Formula; Symmetry; Case; Theory; Impurity solution energy relative to its pure element [eV]
rhombohedral germanium (Ge); No. 166; dilute Y dopant; ML-r2SCAN+rVV10; 0.22
cubic elemental ruthenium (Ru); No. 225; dilute Te dopant; ML-DFT-r2SCAN; 1.51
cubic thorium (Th); No. 229; dilute Ru dopant; ML-DFT-r2SCAN; -0.12
3C-metallic silver; -; dilute Zr dopant; ML-DFT-r2SCAN; 0.39
body-centered cubic molybdenum; -; dilute Sn dopant; ML-DFT-r2SCAN; 0.58
cubic zirconium (Zr); No. 229; dilute Cu dopant; ML-DFT-r2SCAN; 0.41
Bi; R-3m; dilute Ni solute; ML-r2SCAN+rVV10; 1.80
V; P63/mmc; dilute Si solute; ML-DFT-r2SCAN; -1.61
Pd; Fm-3m; dilute Ti solute; ML-DFT-r2SCAN; -3.23
P; R-3m; dilute Rh solute; ML-r2SCAN+rVV10; -0.20
hexagonal titanium (Ti); No. 194; dilute As dopant; ML-DFT-r2SCAN; -1.67
Sb; R-3m; dilute Au solute; ML-r2SCAN+rVV10; 0.64
body-centered cubic columbium; -; dilute Ge dopant; ML-DFT-r2SCAN; -1.02
bcc elemental chromium; -; dilute Sc dopant; ML-DFT-r2SCAN; 1.50
Ta; Im-3m; dilute Nb solute; ML-DFT-r2SCAN; 0.06
body-centered tetragonal indium metal; -; dilute Pt dopant; ML-DFT-r2SCAN; -0.41
Co; Fm-3m; dilute Nb solute; ML-DFT-r2SCAN; 0.07
A15 wolfram; -; dilute Se dopant; ML-DFT-r2SCAN; 2.69